Estimates for ideal, clean interfaces

## hexagonal Nb3Se4 (10-10)/cubic CdS (110) junction
ML-r²SCAN+rVV10 results
remark: this method failed a lab check: work of separation
interfacial work of separation: 0.9 J/m^2

## Fm-3m GeTe(110) on R-3m RbSmS2(10-14)
ML-r²SCAN+rVV10 results
interfacial work of separation: 0.5 J/m^2

## Ca (001) on B-terminated AlB2 (0001)
ML-r²SCAN+rVV10 results
remark: this method has passed no lab check, and failed one on pairs that react
interfacial work of separation: 2.8 J/m^2

## orthorhombic NiGe (101)/hexagonal Be (10-11) junction
ML-r²SCAN+rVV10 results
interfacial work of separation: 3.3 J/m^2